Machine-learning estimates for known or invented materials (not calculations).

compound & functional & remark & valence band offset Ev(first layer) − Ev(second layer) [eV] \\
\hline
β-Al0.75In0.25GaO3/β-Al1.25In0.25Ga0.5O3 heterojunction, (010) orientation, at the in-plane lattice constant of β-Al0.5Ga1.5O3 & an ML model of a dielectric-dependent hybrid + spin-orbit coupling & this method failed a lab check & 0.17 \\
silver antimonate/Sr0.5Pb0.5SnO3 heterojunction, (001) orientation, at the in-plane lattice constant of KTaO3 & an ML model of a dielectric-dependent hybrid + spin-orbit coupling & this method failed a lab check & 0.04 \\
yttrium scandate/Sr0.5Pb0.5ZrO3 heterojunction, (001) orientation, at the in-plane lattice constant of Sr0.5Pb0.5ZrO3 & an ML model of a dielectric-dependent hybrid + spin-orbit coupling & this method failed a lab check & -0.64 \\
bismuth scandate/barium stannate heterojunction, (001) orientation, at the in-plane lattice constant of KTaO3 & an ML model of a dielectric-dependent hybrid + spin-orbit coupling & this method failed a lab check & 1.44 \\
β-Al0.75Ga1.25O3/β-Al0.5In0.25Ga1.25O3 on β-Al0.75In0.5Ga0.75O3(010) & an ML model of a dielectric-dependent hybrid + spin-orbit coupling & this method failed a lab check & -0.05 \\
Sr0.5Ca0.5Zr0.75Hf0.25O3/lanthanum gallate heterojunction, (001) orientation, at the in-plane lattice constant of BaHf0.25Ti0.75O3 & an ML model of a dielectric-dependent hybrid + spin-orbit coupling & this method failed a lab check & -0.55 \\
β-AlY0.25Ga0.75O3/β-Al0.75In0.25GaO3 on β-Ga2O3(001) & an ML model of a dielectric-dependent hybrid + spin-orbit coupling & this method failed a lab check & -0.13 \\
K0.5Ag0.5SbO3/BaZr0.75Ge0.25O3 heterojunction, (001) orientation, at the in-plane lattice constant of LaAl0.75Sc0.25O3 & an ML model of a dielectric-dependent hybrid + spin-orbit coupling & this method failed a lab check & 0.62 \\
β-Al0.25In0.5Ga1.25O3/β-In0.25Ga1.75O3 on β-Al1.5In0.5O3(001) & an ML model of a dielectric-dependent hybrid + spin-orbit coupling & this method failed a lab check & 0.17 \\
β-(In0.125Ga0.875)2O3/β-Al0.5In0.5GaO3 heterojunction, (001) orientation, at the in-plane lattice constant of β-Al0.75Ga1.25O3 & an ML model of a dielectric-dependent hybrid + spin-orbit coupling & this method failed a lab check & -0.24 \\
lead metastannate/potassium niobate heterojunction, (001) orientation, at the in-plane lattice constant of GdScO3 & an ML model of a dielectric-dependent hybrid + spin-orbit coupling & this method failed a lab check & 0.46 \\
β-(Al0.625Ga0.375)2O3/β-Al1.25In0.5Ga0.25O3 heterojunction, (−201) orientation, at the in-plane lattice constant of β-Al0.75Ga1.25O3 & an ML model of a dielectric-dependent hybrid + spin-orbit coupling & this method failed a lab check & -0.48 \\